Estimated by a model fitted to DFT

Compound; Functional; Remark; Result
orthorhombic YGe(111) on top of hexagonal Mo2GaC(0001); estimated r2SCAN+rVV10; -; work of interfacial separation 3.64 J m-2
tetragonal BaAu2O4(112) on top of cubic RuSi(110); estimated r2SCAN+rVV10; -; work of interfacial separation 3.96 J m-2
hexagonal Zn(0001) on top of orthorhombic W2C(101); estimated r2SCAN+rVV10; -; work of interfacial separation 3.03 J m-2
Pnma ZrPtGe(100) on I4/mcm W2B(001); estimated r2SCAN+rVV10; -; work of interfacial separation 4.32 J m-2
1T-PtTe2(0001) on top of tetragonal BaWO4(101); estimated r2SCAN+rVV10; this method failed a lab check: work of separation; work of interfacial separation 0.28 J m-2
tetragonal Ti5Se4(100) on top of orthorhombic antiperovskite Ca3AsN(100); estimated r2SCAN+rVV10; this method failed a lab check: work of separation; work of interfacial separation 0.5 J m-2
monoclinic HfTe3(001) on top of perovskite Ti3AlN(100); estimated r2SCAN+rVV10; -; work of interfacial separation 1.5 J m-2
hexagonal MoS2(0001) on top of hexagonal CdS(0001)A; estimated r2SCAN+rVV10; -; work of interfacial separation 0.28 J m-2
monoclinic TaSe3(001) on top of rhombohedral Sb2TeSe2(0001); estimated r2SCAN+rVV10; this method failed a lab check: work of separation; work of interfacial separation 0.3 J m-2
Fm-3m Pb(100) on Fd-3m YNi2(100); estimated r2SCAN+rVV10; -; work of interfacial separation 2.17 J m-2
Ru(0001) on Ta2C(0001); estimated r2SCAN+rVV10; this method has passed no lab check, and failed one on pairs that react; work of separation (WoS) 6.14 J m-2
I4/mcm Ta5Ge3(110) on Pm-3m TiTc(110); estimated r2SCAN+rVV10; -; work of interfacial separation 4.96 J m-2